Estimates, from a fitted model

Columns: ML-estimated refractive index; ML-estimated bulk modulus K [GPa]; ML-estimated shear modulus [gigapascals]; ML-estimated thermal conductivity [W/(cm K)]
Rb2Cu2Se3Cl12: 1.88, 12.9, 6.3, 0.0056
KMg2BO3F2: 1.46, 52, 34, 0.0316
AgF3H4O: 1.44, 26.0, 7.1, 0.0096
Rb2Ca2Se3O12: 1.58, 32.9, 19, 0.0145
Ag2Ge5MgO12: 1.82, 115, 38, 0.0228
potassium manganese tungsten oxide (K2Mn2W3O12): 1.84, 46.4, 24, 0.0202
GeH2Ni2S5: 2.54, 29.6, 19, 0.0287
NiCl0.08S0.92O4: 1.71, 78, 51, 0.059
mercuric phosphide (P42/nmc): 3.85, 44.0, 17, 0.0247
CaOSeZn: 2.18, 70, 31, 0.0304
cesium lithium neodymium chloride (Cs2LiNdCl6): 1.69, 22.3, 11, 0.0063
Ba0.3546Sr0.132Ca0.2364Cd0.277F2: 1.49, 64, 29, 0.0119
ZrMg0.85Ca0.15F6 (Fm-3m): 1.37, 54, 37, 0.0470
N1.85O0.15F8PdBr4: 1.78, 9.8, 4.6, 0.0100
europium lutetium palladium oxide (EuLu2PdO5) (P4/mbm): 2.35, 154, 66, 0.0257